These calculated values have been blurred a little, so none is exact

With approximate hybrid DFT (HSE06), we obtain for a vacant Si site adjacent to a P dopant on a Si site in 3C-SiC (F-43m, cubic) (remark: P_Si–v_Si can rearrange into a lower defect) a trap depth Ec − Et (0/−) of -0.21 eV.